These notes report only estimates from a machine-learned model of what the named methods would give, not calculations or measurements. Some random noise has been added.

Q: What is the ML-HSE06 binding energy (positive if they attract) (between neutral defects) for the Cl_i–Bi_As pair in CuAu-I ordered InGaAs2 (P-4m2, #115, ordered alloy structure)? A: 0.3 eV.
The entry for chromium at an interstitial site adjacent to platinum at an interstitial site in bixbyite In2O3 records the ML-HSE06 binding energy Eb (positive = bound) for neutral defects as about 2.35 eV.
ML-HSE06 predicts the binding energy (positive if they attract) (between neutral defects) for a pair made of a vanadium-for-tungsten substitution and a fluorine interstitial defect in 2H-tungsten diselenide to be 0.5 eV.
The table lists the ML-HSE06 binding energy (positive if they attract) (between neutral defects) for Nb on Zr's site next to interstitial O in monoclinic ZrO2 (P21/c) as 2.5 eV.
